Estimates, from a fitted model

Columns: ML-estimated thermal conductivity λ [W/(m K)]; ML-estimated volume per atom [Å³]; ML-estimated heat of formation [eV/atom]; ML-estimated melting point [K]; ML-estimated Debye characteristic temperature [kelvin]
TiCoP: 11.1 12.4 -1.1 2020 620
SrTeS2: 1.44 26 -1.2 1044 220
SrY2Ti2Te6O20: 1.07 14.5 -2.2 1246 340
Ba0.08Ca1.92SiSe4: 1.19 27 -1.6 1401 240
Tl2TeIr2S7: 2.07 22 -0.37 1055 200
Nb3CoSe6: 2.35 19.3 -0.9 1521 270
Cs9BaGa2As35: 0.67 32 -0.37 886 170
Cd4GeTe6: 0.94 32 -0.37 1009 160
Sr4ZnMgGe3O12: 1.91 14.3 -2.7 1773 410
TbSi3Ag24BS21: 0.296 20 -0.37 1069 170
Mg(HSe)2: 3.59 19.4 -0.62 687 220
CaBiTeO: 3.54 25 -1.6 1282 190
Zn0.04Mg0.96SiN2Yb0.02O0.03: 16.4 10.8 -1.4 2113 850
Ce2Co2S7 (Fd-3m, cubic): 2.85 19.1 -1.4 1475 340
Rb0.9Li0.1CaF3 (Pm-3m, cubic): 2.40 17.0 -3.7 1342 370
Sm3In5S12: 1.24 22 -1.3 1371 280
Sr8Sn3Ge: 0.65 37 -0.64 1479 200
RbNaBr2: 1.43 34 -1.9 901 170
Nd8Se: 5.8 32 -0.46 1369 170
RbAuSe0.05S0.95: 0.75 30 -0.80 915 120
Ca2BeBi2: 1.76 28 -0.65 1274 210
Tl2GeS3: 0.56 27 -0.44 771 140
ZnGePSb: 6.1 24 -0.16 943 320
Rb0.98Cs0.02ClO3: 1.09 17.9 -0.8 538 210
Sr2Mn3Sb4: 1.95 27 -0.61 1347 210
YbNd3Cr3PS13: 1.15 20 -1.5 1563 310
Ag0.94Cu0.06I: 0.253 33 -0.32 722 110
ZrRuSb: 9.3 19.6 -0.72 1964 280
AgCoSn (F-43m, cubic): 21.9 16.6 0.04 1009 260
Mg3Si2Te6: 1.94 29 -0.66 1093 190
Pr0.2Ce0.8OSbSe2: 0.73 23 -1.8 1322 210
Yb1.62Sc0.38Si2O7: 3.91 12.3 -3.5 2132 510